Surrogate-model predictions

* MoN(11-20) [P63mc] deposited on OsP2(010) [Pnnm]: estimated r2SCAN+rVV10 (remark: this method failed a lab check: work of separation) interface separation energy 3 J/m²
* Nb3Au(110) [Pm-3n] deposited on C(100) [Fd-3m]: estimated r2SCAN+rVV10 (remark: this method failed a lab check: work of separation) interface separation energy 4.7 J/m²
* Rh(001)/TaSi2(11−21) (C40 structure): estimated r2SCAN+rVV10 (remark: this method has passed no lab check, and failed one on pairs that react) work of interfacial separation per unit area 5.2 J/m²
* Na2PtO2(001) [Immm] deposited on Bi2Al4O9(010) [Pbam]: estimated r2SCAN+rVV10 interface separation energy 0.8 J/m²
* InP(100) [F-43m] deposited on ZnIn2Se4(100) [I-4]: estimated r2SCAN+rVV10 interface separation energy 2.4 J/m²
* VFeSb(110) [F-43m] deposited on MoS2(0001) [P63/mmc]: estimated r2SCAN+rVV10 interface separation energy 0.8 J/m²
* Cu2SnTe3(010) [Imm2] deposited on PtCoO2(01-12) [R-3m]: estimated r2SCAN+rVV10 interface separation energy 1.2 J/m²
* Ta(110) [Im-3m] deposited on K3OI(100) [Pm-3m]: estimated r2SCAN+rVV10 (remark: this method failed a lab check: work of separation) interface separation energy 1.9 J/m²